Machine-learning estimates, not calculations

Formula & Symmetry & System & Theory & Remark & Result \\
\hline
diamond-cubic Ge & Fd-3m & Be on Ge's site next to Na on Ge's site & ML-HSE06 hybrid DFT & shallow levels aren't counted & transition level above valence band (-1/-3) 0.51 eV \\
cubic Sc$_{2}$O$_{3}$ & - & Cl–Cl complex (Cl$_{\mathrm{i}}$–Cl$_{\mathrm{i}}$) & ML-HSE06 hybrid DFT & shallow levels aren't counted & transition level above valence band (0/-1) 4.09 eV \\
MgO & Fm-3m & C on O's site next to interstitial F & ML-predicted HSE06 hybrid DFT & shallow levels aren't counted & transition level above valence band (0/-1) 3.3 eV \\
monoclinic ordered Hf$_{0.5}$Zr$_{0.5}$O$_{2}$ & Pc, No. 7 & H–Sc complex (H$_{\mathrm{i}}$–Sc$_{\mathrm{Zr}}$), compositionally ordered alloy & ML-estimated HSE06 hybrid DFT & shallow levels aren't counted & transition level above valence band (0/-2) 4.2 eV \\
alpha-Al$_{2}$O$_{3}$ & R-3c, No. 167 & C–As complex (C$_{\mathrm{O}}$–As$_{\mathrm{O}}$) & surrogate HSE06 hybrid DFT & shallow levels aren't counted & transition level above valence band (+5/+3) 1.28 eV \\
A-La$_{2}$O$_{3}$ & - & Cu–Ge complex (Cu$_{\mathrm{i}}$–Ge$_{\mathrm{La}}$) & ML-estimated HSE06 hybrid DFT & shallow levels aren't counted & transition level above valence band (0/-2) 4.23 eV \\
α-quartz GeO$_{2}$ & P3$_{1}$21, No. 152 & H–C complex (H$_{\mathrm{i}}$–C$_{\mathrm{O}}$) & estimated HSE06 hybrid DFT & shallow levels aren't counted & transition level above valence band (0/-1) 3.76 eV \\
zinc-blende CdTe & F-43m & Mg on Cd's site next to a vacancy of Te & estimated HSE06 hybrid DFT & shallow levels aren't counted & transition level above valence band (+2/0) 1.09 eV \\
alpha-quartz SiO$_{2}$ & - & Te–Sn complex (Te$_{\mathrm{O}}$–Sn$_{\mathrm{Si}}$) & surrogate HSE06 hybrid DFT & shallow levels aren't counted & transition level above valence band (-1/-2) 7.46 eV \\
zinc-blende Si$_{0.5}$Ge$_{0.5}$ & F-43m, No. 216 & S–In complex (S$_{\mathrm{Ge}}$–In$_{\mathrm{Si}}$), compositionally ordered alloy & ML-estimated HSE06 hybrid DFT & shallow levels aren't counted & transition level above valence band (+1/0) 0.95 eV \\
bixbyite In$_{2}$O$_{3}$ & Ia-3, No. 206 & Se–C complex (Se$_{\mathrm{O}}$–C$_{\mathrm{In}}$) & ML-HSE06 hybrid DFT & shallow levels aren't counted & transition level above valence band (+3/+1) 1.27 eV \\
monoclinic HfO2 & P21/c & Sr on Hf's site next to interstitial Ni & ML-predicted HSE06 hybrid DFT & shallow levels aren't counted & transition level above valence band (-1/-2) 3.76 eV \\
rhombohedral LaAlO$_{3}$ & - & Sr–Mn complex (Sr$_{\mathrm{Al}}$–Mn$_{\mathrm{Al}}$) & ML-estimated HSE06 hybrid DFT & shallow levels aren't counted & transition level above valence band (+1/0) 0.94 eV \\
CuAu-I ordered In$_{0.5}$Ga$_{0.5}$As & - & vacancy–Sr complex (V$_{\mathrm{Ga}}$–Sr$_{\mathrm{In}}$), compositionally ordered alloy & ML-predicted HSE06 hybrid DFT & shallow levels aren't counted & transition level above valence band (0/-1) 0.06 eV \\
zircon-type HfSiO$_{4}$ & - & Cu–Ti complex (Cu$_{\mathrm{i}}$–Ti$_{\mathrm{Si}}$) & ML-predicted HSE06 hybrid DFT & shallow levels aren't counted & transition level above valence band (-2/-3) 6.91 eV \\
anatase TiO$_{2}$ & - & Sb–In complex (Sb$_{\mathrm{Ti}}$–In$_{\mathrm{Ti}}$) & ML-HSE06 hybrid DFT & shallow levels aren't counted & transition level above valence band (+1/0) 0.72 eV \\
4H-SiC & P6$_{3}$mc, No. 186 & Mg–F complex (Mg$_{\mathrm{Si}}$–F$_{\mathrm{C}}$) & estimated HSE06 hybrid DFT & shallow levels aren't counted & transition level above valence band (0/-1) 1.88 eV \\
C & Fd-3m & Au on C's site next to interstitial Na & estimated HSE06 hybrid DFT & shallow levels aren't counted & transition level above valence band (-1/-2) 4.06 eV \\
diamond cubic Si & Fd-3m, No. 227 & Na–N complex (Na$_{\mathrm{i}}$–N$_{\mathrm{i}}$) & surrogate HSE06 hybrid DFT & shallow levels aren't counted & transition level above valence band (+2/+1) 0.06 eV \\
zinc-blende GaAs & F-43m & Br on As's site next to interstitial Li & ML-HSE06 hybrid DFT & shallow levels aren't counted & transition level above valence band (+3/+1) 0.66 eV \\
β-Si$_{3}$N$_{4}$ & P6$_{3}$/m, No. 176 & Ti–Te complex (Ti$_{\mathrm{Si}}$–Te$_{\mathrm{N}}$) & surrogate HSE06 hybrid DFT & shallow levels aren't counted & transition level above valence band (+2/+1) 0.61 eV \\
zinc-blende GaP & F-43m & Se on P's site next to interstitial C & ML-predicted HSE06 hybrid DFT & shallow levels aren't counted & transition level above valence band (+1/0) 0.98 eV \\
wurtzite ZnO & P6$_{3}$mc, No. 186 & Mn–C complex (Mn$_{\mathrm{Zn}}$–C$_{\mathrm{O}}$) & ML-estimated HSE06 hybrid DFT & shallow levels aren't counted & transition level above valence band (+1/0) 1.27 eV \\
zinc-blende GaSb & F-43m, No. 216 & N–Ca complex (N$_{\mathrm{i}}$–Ca$_{\mathrm{Ga}}$) & ML-HSE06 hybrid DFT & shallow levels aren't counted & transition level above valence band (0/-2) 0.5 eV \\